Predictions of a model fitted to DFT for real and hypothetical materials (not simulated directly)

When InBi/InAlAs2(110) is calculated with ML-r²SCAN, the interface energy per unit area is 0.5 J/m².